Estimates for ideal, clean interfaces

According to ML-estimated r2SCAN+rVV10, the CsBr(110)/TbNiSb(110) interface has an interface separation energy of 0.8 J m-2.
According to ML-estimated r2SCAN+rVV10, the Re(0001)/B-ended Ta2B(001) interface (remark: this method has passed no lab check, and failed one on pairs that react) has a work of interfacial separation per unit area of 5.6 J m-2.
According to ML-estimated r2SCAN+rVV10, the Na(110)/anatase-structured TiO2(001) interface (remark: this method failed a lab check: a work of adhesion's change between two substrates) has a work of interfacial separation per unit area of 1.3 J m-2.
According to ML-estimated r2SCAN+rVV10, Cmcm YGe(010) on I41/amd YPO4(100) (remark: this method failed a lab check: work of separation) has an interface separation energy of 1 J m-2.
At the ML-estimated r2SCAN+rVV10 level, the Pb(111)/PdGa(111) interface shows an interface separation energy of 2.1 J m-2.
At the ML-estimated r2SCAN+rVV10 level, the AgInS2(101)/CsBr(110) interface shows an interface separation energy of 0.4 J m-2.
According to ML-estimated r2SCAN+rVV10, P63mc ZnO(0001)B on Pnnm RuAs2(001) has an interface separation energy of 2.3 J m-2.
At the ML-estimated r2SCAN+rVV10 level, the Sm2O2Se(01-11)/SrTiN2(001) interface shows an interface separation energy of 0.8 J m-2.
According to ML-estimated r2SCAN+rVV10, Pm-3m TmTl(111) on Pm-3m TbMg(100) has an interface separation energy of 2.4 J m-2.
At the ML-estimated r2SCAN+rVV10 level, Fm-3m TiC(100) on Fm-3m CsF(100) (remark: this method failed a lab check: work of separation) shows an interface separation energy of 0.5 J m-2.
At the ML-estimated r2SCAN+rVV10 level, the Ta(100)/SiO2(100) (P41212) interface (remark: this method failed a lab check: work of separation) shows an interface separation energy of 2.8 J m-2.
At the ML-estimated r2SCAN+rVV10 level, the Ta2Si(101)/Ba2OTe(001) interface (remark: this method failed a lab check: work of separation) shows an interface separation energy of 1 J m-2.
At the ML-estimated r2SCAN+rVV10 level, Im-3m Mo(100) on P21/c As2S3(010) (remark: this method failed a lab check: work of separation) shows an interface separation energy of 2.9 J m-2.
According to ML-estimated r2SCAN+rVV10, the TaSe3(001)/TaSb2(001) interface has an interface separation energy of 1.9 J m-2.
At the ML-estimated r2SCAN+rVV10 level, the Ba2CaWO6(110)/InP(100) interface shows an interface separation energy of 1.3 J m-2.
At the ML-estimated r2SCAN+rVV10 level, Pm-3m ScPd3(111) on Pm-3m BaNbO3(100) shows an interface separation energy of 2 J m-2.